Estimates for ideal, clean interfaces

With estimated r²SCAN+rVV10, we obtain for Nb3Al2C (110) on an Y2Ti2O7 (110) substrate (remark: this method failed a lab check: work of separation) a work of separation W_sep of 1.8 J/m2.